Formula; Space group; System; Theory; Remark; Result
Li4IrAg; Cmcm, #63; -; ML-r²SCAN; -; E_f -0.11 eV per atom
bilayer Ti3S2; -; -; ML-r²SCAN+rVV10; this method failed a lab check; energy per unit area required to separate the layers 0.460 J m-2
ZrCuAl; P-62m; (11-21) surface; ML-RPBE; -; OH adsorption energy using the revised PBE functional of Hammer, Hansen and Nørskov -1.81 eV
Hf3SnO8; P2, #3; N(O) center; ML-HSE06; further charges may be stable; ε(−/0) − Ev 2.50 eV
Cu3BiTe; Pmc21; -; ML-r²SCAN; -; plasma frequency 3.25 eV
In0.25Ga0.75As0.3125P0.6875/GaAs heterostructure, pseudomorphic on GaP(001); -; -; ML-HSE06 with spin–orbit coupling; this method failed a lab check; valence band offset (first layer relative to the second layer) -0.33 eV
interface between Sr(001) and layered boron nitride-structured BN(0001); -; -; ML-r²SCAN+rVV10; this method failed a lab check; reversible work per unit area to separate the interface into two free surfaces 0.29 J m-2
Lu3ZrN4(11-23); P63/mmc, #194; -; ML-PBEsol; -; E_surf 2.02 J m-2
V2Rh3Pt3; Amm2, #38; -; ML-r²SCAN; -; estimated band gap Eg 0.00 eV
Cu3Au(111) on LaGaO3(010) (orthorhombic perovskite structure); -; -; ML-r²SCAN+rVV10 with HSE06 band edges; -; n-type barrier height 3.05 eV
YbPtGa(001); Pnma, #62; -; ML-r²SCAN; -; vacuum work function 3.17 eV
La8Ge7RuC3; P6/mmm, #191; -; ML-r²SCAN; -; plasma frequency 1.82 eV
P63/mmc BN(0001) on R-3m KTbS2(10-14); -; -; ML-r²SCAN+rVV10; this method failed a lab check; work per unit area to separate the interface into two free surfaces 0.33 J m-2
Ba2Li9NbO12; P-1, #2; -; ML-r²SCAN; -; average LTC at 300 K excluding isotope scattering, from r2SCAN Boltzmann transport calculations 2.15 W/(m·K)
GaAs1−xSbx (x = 0.4375)/In0.25Ga0.75As0.5P0.5 heterostructure, pseudomorphic on GaAs(001); -; -; ML-HSE06 with spin–orbit coupling; this method failed a lab check; valence band offset (first layer relative to the second layer) 0.78 eV
TaNb4V4CrCo2; Amm2, #38; -; ML-r²SCAN; -; plasma frequency 2.64 eV
SrZn5; I-4m2, #119; -; ML-PBEsol with spin–orbit coupling; -; bulk resistivity at room temperature 19.7 μΩ-cm
amorphous Hf97Cu3 oxide; -; -; ML-r²SCAN+rVV10; a learned potential made the glass; ρ 9.50 g/cm3
a-Te0.32Se0.68; -; -; ML-r²SCAN with HSE06's shift; "a learned potential made the glass; this method failed a lab check"; estimated Tauc gap 0.92 eV
a-As0.25Se0.31S0.44; -; -; ML-r²SCAN+D3; a learned potential made the glass; formation energy per atom (ΔEf) 0.01 eV per atom
SrZn2AsN; Cmcm; -; ML-r²SCAN; -; bulk modulus B 81 GPa
orthorhombic TiSi(210) on cubic ZnFe2O4(100); -; -; ML-r²SCAN+rVV10 with HSE06 band edges; this method failed a lab check; n-type barrier height 0.92 eV
Y4ZrScSi4; I4mm, #107; -; ML-r²SCAN; -; modulus of elasticity in shear 53 GPa
AlAs1−xPx (x = 0.375)/AlxGa1−xP (x = 0.9375) heterostructure, pseudomorphic on AlSb(001); -; -; ML-HSE06 with spin–orbit coupling; this method failed a lab check; valence band offset (first layer relative to the second layer) 0.10 eV